Rough figures, taken from calculations and perturbed at random.

Approximate r2SCAN+rVV10 with HSE06 band edges valence band lineup (Mg2Sn measured from LaCuOS) for Mg2Sn(111) deposited on LaCuOS(101): about 1.83 eV.
The value we adopt for the approximate HSE06 migration barrier along [0 0 1] of C migration by the interstitial mechanism in YF3 (Pnma, orthorhombic, charge -2, unpaired electrons: 2) is about 0.88 eV.
For the In0.6875Al0.3125As0.5P0.5–InP heterointerface, strained to InP (001), the approximate HSE06 with spin–orbit coupling conduction band lineup (InP measured from In0.6875Al0.3125As0.5P0.5) is -0.4 eV.
Property: valence band lineup (PtTe2 measured from ZrSe3); system: a bilayer with ZrSe3 on top of PtTe2 (remark: unreliable, as it has next to no gap; this method failed a lab check: barrier for holes); approximate r2SCAN+rVV10 with HSE06 band edges value: 1.49 eV.
Approximate r²SCAN predicts the Gibbs free energy of grain boundary segregation for the Pd(W) alloy at 600 K to be -0.2 eV.
Applied to Si on Hf's site next to interstitial H in HfSiO4 (I41/amd), approximate HSE06 gives the binding energy (isolated defects minus complex) for neutral defects as 2.75 eV.
The approximate HSE06 functional places the (+4/+2) defect level below the bottom of the conduction band for sulfur incorporated on the nitrogen sublattice complexed with a nitrogen interstitial (S_N–N_i) in wurtzite GaN (remark: S_N–N_i(+4) has rearranged away from the named sites; S_N–N_i(+4) may not be converged; the host may rearrange around S_N–N_i(+2)) at 3.00 eV.
According to approximate HSE06 with spin–orbit coupling, the conduction band lineup (In0.875Al0.125As0.25P0.75 measured from InP) for the InP–In0.875Al0.125As0.25P0.75 heterointerface, strained to InP (001) equals -0.06 eV.
